Surrogate-model predictions

4H-SiC (P63mc), Si on C's site next to interstitial Fe
functional: ML-estimated hybrid DFT (HSE06)
binding energy E$_b$ (Si$_\text{C}^{0}$ + Fe$_\text{i}^{+2}$ ⇌ (Si$_\text{C}$–Fe$_\text{i}$)$^{+2}$, positive = bound): 1.18 eV

corundum (Al$_2$O$_3$), Ge–Sn complex (GeAl–SnAl)
functional: surrogate hybrid DFT (HSE06)
remark: shallow levels aren't counted
charge-state transition level (0/-2) referenced to the VBM: 6.16 eV

GaN, C–Hf complex (CGa–HfGa)
functional: ML-predicted hybrid DFT (HSE06)
binding energy E$_b$ (C$_\text{Ga}^{+1}$ + Hf$_\text{Ga}^{+1}$ + 2 e⁻ ⇌ (C$_\text{Ga}$–Hf$_\text{Ga}$)$^{0}$, positive = bound): 0.73 eV

m-ZrO$_2$, Y–vacancy complex (YZr–VZr)
functional: estimated hybrid DFT (HSE06)
binding energy E$_b$ (E$_F$ at midgap, positive = bound): -0.5 eV

monoclinic HfO$_2$ (P2$_1$/c, no. 14), Te–Be complex (Te$_\text{O}$–Be$_\text{i}$)
functional: estimated hybrid DFT (HSE06)
remark: shallow levels aren't counted
charge-state transition level (+6/+4) referenced to the VBM: 0.93 eV

Si, Mn–Ni complex (Mn$_\text{i}$–Ni$_\text{i}$)
functional: estimated hybrid DFT (HSE06)
binding energy E$_b$ (neutral defects, positive = bound): 0.34 eV

GaAs, Ga–P complex (GaAs–PAs)
functional: ML-estimated hybrid DFT (HSE06)
remark: shallow levels aren't counted
charge-state transition level (-1/-2) referenced to the VBM: 0.78 eV

wurtzite AlN (P63mc), S on N's site next to interstitial O
functional: ML-hybrid DFT (HSE06)
binding energy E$_b$ (E$_F$ at the VBM, positive = bound): -0.27 eV